According to ML-DFT (r2SCAN), AuKF$_{6}$ [P312] has a largest longitudinal d of 3.8 pC/N.

At the ML-r²SCAN+U level, huntite-type YCr$_{3}$B$_{4}$O$_{12}$ (evaluated at temperature T = 300 K) shows a heat capacity weighted anharmonic linewidth percent of frequency of 1.08.

According to ML-DFT (r2SCAN), RhNaCs$_{2}$F$_{6}$ [Fm-3m] has a distance to the next valence band of 0.000 eV.

At the ML-r²SCAN+U level, CuAg$_{2}$O$_{2}$ [I-4m2] (evaluated at temperature T = 300 K) shows a frequency below which heat is carried (50%) of 77.0 cm-1.

According to ML-r²SCAN+rVV10, Ta4Te12Os3Pt3 [Imma] has a daylight through a 10 nm film of 32.0 %.

According to ML-DFT (r2SCAN), GaFeGe$_{2}$ [P4$_{2}$/mnm] has an interband ε2 (2 eV) of 27.2.

According to ML-hybrid DFT (HSE06), AlK$_{3}$As$_{2}$ [C2/c] has a reflectance below the gap of 0.162.

At the ML-DFT (r2SCAN) level, Ga$_{3}$Al$_{2}$Co [P4/mmm] shows a Debye temperature of 342 K.